Ta on Y's site in Ca4YO(BO3)3 (Cm) was studied in ML-r2SCAN with HSE06 band edges (remark: further charges may be stable), where its (+/0) donor level above the valence band equals 5.05 eV.